crystal	method	remark	work of separation (WoS) [J/m2]
I-42d CuGaS2 (101) with a P21 Te2O5 (10-1) overlayer	ML-r2SCAN+rVV10	this method failed a lab check	1.0